Surrogate-model predictions

| Crystal | Symmetry | System | Method | Remark | Transition level above valence band (+1/0) [eV] |
|---|---|---|---|---|---|
| hafnium orthosilicate (HfSiO4) | I41/amd | Mg–Al complex (Mg_Hf–Al_Hf) | ML-hybrid DFT (HSE06) | shallow levels aren't counted | 0.26 |